# Neural-network predictions for possibly hypothetical materials (not calculations)

According to ML-HSEsol, MgAl$_{2}$TiN$_{4}$ in Cmmm, No. 65 has an estimated band gap E$_{g}$ of 1.4 eV. According to ML-hybrid DFT (HSE06), Ni$_{2}$CoS$_{6}$ in P$\bar{3}$, No. 147 has an estimated band gap E$_{g}$ of 0.0 eV. According to ML-hybrid DFT (HSE06), Zr3O2Se3 in I4/mmm has an estimated band gap E$_{g}$ of 0.0 eV. At the ML-hybrid DFT (HSE06) level, MgHfF$_{6}$ in Fm$\bar{3}$m, No. 225 shows an estimated band gap E$_{g}$ of 9.8 eV. According to ML-HSEsol, RbVWO6 in Cc has an estimated band gap E$_{g}$ of 3.8 eV. According to ML-hybrid DFT (HSE06), ordered Hg$_{0.75}$Cd$_{0.25}$Te in I$\bar{4}$2m, No. 121 has an estimated band gap E$_{g}$ of 0.3 eV. At the ML-G0W0 with spin-orbit coupling level, Ba$_{3}$Na$_{2}$BeS$_{3}$F$_{22}$ in P1, No. 1 shows an estimated band gap E$_{g}$ of 8.6 eV. At the ML-hybrid DFT (HSE06) level, H$_{11}$C$_{12}$SNO$_{2}$ in P$\bar{1}$, No. 2 shows an estimated band gap E$_{g}$ of 3.5 eV.